{"formula": "R-3m MgB9N(0001) on F-43m YPtSb(110), fit 2", "xc": "ML-r²SCAN+rVV10", "remark": "this method failed a lab check", "work of separation [J/m²]": 2.3}
{"formula": "hexagonal AlN (11-20) grown on monoclinic As2Te3 (100)", "xc": "ML-r²SCAN+rVV10", "remark": "this method failed a lab check", "work of separation [J/m²]": 0.4}
{"formula": "P-3m1 CaI2(0001) on P-3m1 BaMg2P2(10-11)", "xc": "ML-r²SCAN+rVV10", "remark": "this method failed a lab check", "work of separation [J/m²]": 0.2}
{"formula": "cubic Na (110) grown on hexagonal Hf5Ge3 (0001)", "xc": "ML-r²SCAN+rVV10", "remark": "this method failed a lab check", "work of separation [J/m²]": 1.3}
{"formula": "W (110) (Pm-3n) grown on rhombohedral RbNdO2 (10-14)", "xc": "ML-r²SCAN+rVV10", "remark": "this method failed a lab check", "work of separation [J/m²]": 1.8}
{"formula": "orthorhombic TiSi (210) grown on orthorhombic AuSn4 (010)", "xc": "ML-r²SCAN+rVV10", "remark": "this method failed a lab check", "work of separation [J/m²]": 1.4}
{"formula": "orthorhombic IrGe (011) grown on cubic PbSe (110)", "xc": "ML-r²SCAN+rVV10", "remark": "this method failed a lab check", "work of separation [J/m²]": 1.0}
{"formula": "orthorhombic Ca2SiO4 (010) grown on rhombohedral Al2O3 (01-12)", "xc": "ML-r²SCAN+rVV10", "remark": "this method failed a lab check", "work of separation [J/m²]": 1.6}